Machine-learning estimates, not calculations

| compound | functional | remark | work of separation (WoS) [J m⁻²] |
|---|---|---|---|
| Mo₂N(001) (I4₁/amd) grown on ZrSiO₄(110) (I4₁/amd) | ML-estimated r2SCAN+rVV10 | this method failed a lab check: work of separation | 1.5 |
| La(0001) (P6₃/mmc) grown on GaPO₄(0001) (P3₁21) | ML-estimated r2SCAN+rVV10 | this method failed a lab check: work of separation | 3.1 |